Estimates from a network trained on simulations

Calculations on PdCuCs2F6 in #139 with ML-r²SCAN yield a hole mass (in the ab plane) of 2.93 m_e.
With ML-r2SCAN+rVV10, we obtain for Sr8P5Cl in #82 a hole mass (in the ab plane) of 0.86 m_e.
With ML-r2SCAN+rVV10, we obtain for Fr5Cs3H8 in #166 a hole mass (in the ab plane) of 0.70 m_e.
Calculations on ordered Al0.5In0.5F3 in #163 with ML-r2SCAN+U yield a hole mass (in the ab plane) of 12.6 m_e.
With ML-r2SCAN+U, we obtain for NbCrBa2O6 in #194 a hole mass (in the ab plane) of 5.7 m_e.
With ML-r2SCAN+rVV10, we obtain for SrRaTe2 in #166 a hole mass (in the ab plane) of 0.75 m_e.
With ML-r²SCAN, we obtain for Ga3NaFr2F12 in #166 a hole mass (in the ab plane) of 16.8 m_e.
With ML-r²SCAN, we obtain for BeB12H12 in #148 a hole mass (in the ab plane) of 6.5 m_e.